AlV$_{3}$O$_{9}$·3H$_{2}$O (space group P-6) by ML-DFT-HSE06 → estimated energy band gap 4.30 eV
Nb$_{2}$InBaN$_{5}$ (space group P2$_{1}$) by ML-DFT-HSE06 → estimated energy band gap 2.94 eV
In$_{2}$Rb$_{2}$K$_{8}$OS$_{7}$ (space group P1) by ML-DFT-HSE06 → estimated energy band gap 3.20 eV
Sc$_{4}$SiTeS$_{2}$ (space group P2/m) by ML-DFT-HSE06 → estimated energy band gap 0.00 eV
AgGa2VO6 (space group C2/c) by ML-DFT-HSE06 → estimated energy band gap 3.55 eV
BeBP$_{2}$H$_{2}$ (space group P2$_{1}$/c) by ML-DFT-HSE06 → estimated energy band gap 2.34 eV
Hg$_{2}$KCl$_{5}$ (space group P2$_{1}$/m) by ML-G0W0 with spin-orbit coupling → estimated energy band gap 4.63 eV
Ga$_{2}$Sr$_{2}$S$_{6}$ (space group P2) by ML-GW (G0W0 from HSE06) → estimated energy band gap 3.69 eV
U$_{3}$PaCs$_{2}$O$_{12}$ (space group P-1) by ML-DFT-HSE06 → estimated energy band gap 3.06 eV
NaCaCeF6 (space group P3) by ML-DFT-HSE06 → estimated energy band gap 4.92 eV
Zr2TiS4 (space group C2/m) by ML-DFT-HSE06 → estimated energy band gap 0.00 eV
VRbOBr$_{4}$ (space group C2) by ML-DFT-HSE06 → estimated energy band gap 1.74 eV
Ga$_{2}$Mn$_{3}$Sr$_{2}$O$_{2}$ (space group I4/mmm) by ML-DFT-HSE06 → estimated energy band gap 0.00 eV
Ba7Ta2Te2O18 (space group P21) by ML-DFT-HSE06 → estimated energy band gap 4.86 eV
KFr$_{2}$I$_{3}$ (space group P-3m1) by ML-DFT-HSE06 → estimated energy band gap 4.61 eV
H$_{12}$O$_{4}$TiRuF$_{12}$ (space group P-1) by ML-DFT-HSE06 → estimated energy band gap 2.56 eV
Bi$_{2}$SnBa (space group Cmcm) by ML-DFT-HSE06 → estimated energy band gap 0.00 eV
Ca$_{8}$Ga$_{7}$O$_{32}$As (space group P1) by ML-G0W0 with spin-orbit coupling → estimated energy band gap 5.93 eV
Li3Mg2NbBi2O10 (space group P1) by ML-DFT-HSE06 → estimated energy band gap 1.84 eV
MoAg$_{2}$O$_{2}$F$_{4}$ (space group Pbcn) by ML-DFT-HSE06 → estimated energy band gap 3.45 eV
B$_{3}$C$_{2}$N$_{10}$ (space group Cc) by ML-GW (G0W0 from r2SCAN) → estimated energy band gap 3.17 eV
Mn2I3Cl (space group C2/m) by ML-DFT-HSE06 → estimated energy band gap 3.45 eV
Cs$_{5}$Ge$_{2}$TeS$_{6}$ (space group C2/m) by ML-G0W0 with spin-orbit coupling → estimated energy band gap 2.92 eV
ZrThNa$_{2}$K$_{2}$Te$_{6}$ (space group Pmn2$_{1}$) by ML-DFT-HSE06 → estimated energy band gap 1.56 eV
Sc3AsO6 (space group R-3) by ML-DFT-HSE06 → estimated energy band gap 3.96 eV
PtAgCsO$_{3}$ (space group Pmma) by ML-DD-r2SCANH with spin-orbit coupling → estimated energy band gap 3.11 eV
SnGaAsO$_{6}$ (space group P312) by ML-DFT-HSE06 → estimated energy band gap 3.34 eV
SnMg$_{2}$Se$_{4}$ (space group Fm-3m) by ML-DFT-HSE06 → estimated energy band gap 0.73 eV
Fr2LiCeAgCl14 (space group No. 163) by ML-DFT-HSE06 → estimated energy band gap 1.24 eV
LaNa$_{2}$O$_{2}$F (space group P-3m1) by ML-evGW0 → estimated energy band gap 6.58 eV
Ag3VTe4 (space group I-43m) by ML-DFT-HSE06 → estimated energy band gap 1.00 eV
CuY$_{3}$O$_{5}$ (space group Pbam) by ML-DFT-HSE06 → estimated energy band gap 3.54 eV